{"formula": "Tl5Th2S4Cl9", "sg": "Immm", "case": "neutral Tl vacancy, Tl-rich", "xc": "ML-r2SCAN+rVV10", "formation energy [eV]": 1.61}
{"formula": "K2MgTiSe3S", "sg": "No. 6", "xc": "ML-DFT (r2SCAN)", "high-frequency dielectric constant ε∞ (r2SCAN)": 4.62}
{"formula": "La2Mg2Ni15(10-14) slab", "sg": "No. 166", "xc": "ML-DFT (r2SCAN)", "specific surface energy [J m⁻²]": 1.79}
{"formula": "Ta3WMo8", "sg": "No. 1", "xc": "ML-DFT (r2SCAN)", "formation energy per atom [eV atom⁻¹]": -0.10}